A fitted model's guesses for known or invented materials

- Hf$_2$Ni$_9$Sr (R3m, no. 160): ML-r²SCAN bulk modulus 160 GPa